Surrogate-model predictions

| Crystal | Method | Remark | Ideal work of separation [J m-2] |
|---|---|---|---|
| I4/mmm Sr3Ti2O7(001)/Pm-3m KMgH3(110) | surrogate r2SCAN+rVV10 | - | 0.45 |
| Fm-3m Th(111) on I4122 CdAs2(100) | surrogate r2SCAN+rVV10 | this method failed a lab check: work of separation | 1.92 |
| P63/mmc La(0001)/P6222 NbGe2(0001) | surrogate r2SCAN+rVV10 | - | 2.8 |
| R-3c Ni3C(11-23)/P-3m1 Ti2O(0001) | surrogate r2SCAN+rVV10 | - | 6.07 |
| Cmc21 Sr2Nb2O7(010)/I4/mmm Sr3Ti2O7(001) | surrogate r2SCAN+rVV10 | - | 1.02 |
| P4/mbm Ta3B2(100)/P63/mmc CuS(0001) | surrogate r2SCAN+rVV10 | - | 4.09 |
| Ti(0001) on Nb2C(0001) (anti-CdI2 structure) | surrogate r2SCAN+rVV10 | this method has passed no lab check, and failed one on pairs that react | 4.8 |
| Pm-3n W(100)/P63/mmc AuSn(10-11) | surrogate r2SCAN+rVV10 | - | 3.15 |